TiGa3(001)/NbRuSn(100) [F-43m] Schottky contact by ML-r2SCAN+rVV10 with HSE06 band edges (remark: this method failed a lab check) → electron Schottky barrier 0.27 eV
Ru(0001)/monoclinic HfZrO4(001) [ferroelectric hafnia (100)] Schottky contact by ML-r2SCAN+rVV10 with HSE06 band edges (remark: this method failed a lab check) → electron Schottky barrier 1.88 eV